# Learned estimates of DFT results for materials that may not exist (not first-principles results)

AuIn on amorphous Al2O3 was studied in ML-r2SCAN (remark: a learned potential made the glass; this method failed a lab check), where its effective work function equals 4.11 eV.